Estimated by a model fitted to DFT

SiC (space group F-43m), Mg migration by the vacancy mechanism, 3C, on Si's site, paired with a vacancy of Si, charge -4
functional: ML-predicted HSE06
migration barrier: 3.9 eV

HfO2 (space group P21/c), Pd migration by the interstitial mechanism, monoclinic, charge +2
functional: ML-r2SCAN
migration barrier: 3.73 eV

rhombohedral LaAlO3, rhenium hopping between interstitial positions, q=+2
functional: ML-predicted HSE06
migration barrier: 2.11 eV

zircon-type HfSiO4, nitrogen hopping between interstitial positions, q=+1
functional: ML-estimated r2SCAN
migration barrier: 1.83 eV

diamond-cubic Si, diffusion of silicon-site platinum via silicon vacancies, q=0
functional: ML-estimated HSE06
migration barrier: 1.4 eV

rock-salt TiN, diffusion of nitrogen-site tungsten via nitrogen vacancies
functional: ML-r2SCAN
migration barrier: 3.98 eV

rock-salt MgO, diffusion of magnesium-site germanium via magnesium vacancies, q=-2
functional: estimated r2SCAN
migration barrier: 2.25 eV

zinc-blende CdTe, chromium hopping between interstitial positions, q=+3
functional: ML-predicted r2SCAN
migration barrier: 0.98 eV

diamond-cubic C, iron hopping between interstitial positions, q=+2
functional: estimated r2SCAN
migration barrier: 2.24 eV

monoclinic ZrO2, chromium hopping between interstitial positions, q=+2
functional: surrogate r2SCAN
migration barrier: 2.62 eV

bixbyite In2O3, palladium hopping between interstitial positions, q=+3
functional: surrogate r2SCAN
migration barrier: 1.38 eV

zircon-type ZrSiO4, carbon hopping between interstitial positions, q=-2
functional: surrogate r2SCAN
migration barrier: 1.26 eV

AlN (space group P63mc), Fe migration by the interstitial mechanism, wurtzite, charge +3
functional: ML-estimated r2SCAN
migration barrier: 2.13 eV

zinc-blende GaP, diffusion of phosphorus-site carbon via phosphorus vacancies, q=0
functional: surrogate r2SCAN
migration barrier: 2.67 eV

orthorhombic NiSi, diffusion of nickel-site barium via nickel vacancies
functional: ML-estimated r2SCAN
migration barrier: 2.73 eV

α-quartz SiO2, bromine hopping between interstitial positions, q=+3
functional: estimated r2SCAN
migration barrier: 0.93 eV

BAs (space group F-43m), Hf migration by the vacancy mechanism, zinc-blende, on B's site, paired with a vacancy of B, charge 0
functional: ML-HSE06
migration barrier: 4.14 eV

orthorhombic YF3, tantalum hopping between interstitial positions, q=+2
functional: ML-HSE06
migration barrier: 1.75 eV

θ-Al2O3, diffusion of aluminum-site cadmium via aluminum vacancies, q=-4
functional: estimated r2SCAN
migration barrier: 2.4 eV

β-Si3N4, antimony hopping between interstitial positions, q=0
functional: ML-predicted r2SCAN
migration barrier: 0.24 eV

GaSb (space group F-43m), Ca migration by the vacancy mechanism, zinc-blende, on Ga's site, paired with a vacancy of Ga, charge +2
functional: estimated r2SCAN
migration barrier: 1.8 eV

hexagonal BN, ruthenium hopping between interstitial positions, q=+1
functional: ML-estimated r2SCAN
migration barrier: 0.48 eV

zinc-blende ZnTe, hafnium hopping between interstitial positions, q=+4
functional: estimated HSE06
migration barrier: 1.73 eV

ordered crystalline InGaZnO4, arsenic hopping between interstitial positions, q=+5
functional: ML-predicted r2SCAN
migration barrier: 2.1 eV